ML estimates for known or invented materials (not calculations):

When Cu2HgGeS4(110) with a Co2Si(001) overlayer is calculated with ML-r2SCAN+rVV10 with HSE06 band edges (remark: this method failed a lab check), the Schottky barrier to the conduction band is 0.33 eV.

When Sb4Te2S (R-3m) is calculated with ML-r2SCAN+rVV10, the E_form is -0.13 eV per atom.

We ran ML-DFT (r2SCAN) on the (110) surface of HfTaIr2 (P4/mmm) and found that its work function Φ is 4.32 eV.

We ran ML-r2SCAN+rVV10 on Zn5In2Se8 (I-4m2) and found that its mh* is 0.76 m₀.

We ran ML-DFT (r2SCAN) on the a-Al2O3/crystalline Ir3Au interface, with 4.5 interfacial O atoms per nm² (remark: a learned potential made the glass; this method failed a lab check) and found that its metal gate effective work function is 6.19 eV.

When a (100) slab of lutetia (Pnma) (from the bulk band edges) is calculated with ML-hybrid DFT (HSE06), the E_vac − E_VBM is 7.10 eV.

When FrLuSe2 (R-3m) is calculated with ML-r2SCAN and r2SCAN+rVV10, the ε_inf is 5.33.

We ran ML-DFT (r2SCAN) on the a-HfO2/Sb3V interface (remark: a learned potential made the glass; this method failed a lab check) and found that its metal gate effective work function is 4.52 eV.

When SrV4O6 (Cmcm) is calculated with ML-DFT (r2SCAN), the modulus of rigidity is 95 GPa.

We ran ML-DFT (r2SCAN) on Sr3Cd2Cu2As4 (P-3m1) (at 300 K) and found that its isotopically pure lattice thermal conductivity is 2.98 W/m-K.

We ran ML-hybrid DFT (HSE06) on GdYScInP4O16 (P4/m) and found that its ε_inf is 3.12.

We ran ML-HSE06 + spin-orbit coupling on ZnO/In0.1875Al0.5Ga0.3125N on In0.375Ga0.625N(0001) (remark: this method failed a lab check) and found that its conduction-band edge of In0.1875Al0.5Ga0.3125N above that of ZnO is 0.38 eV.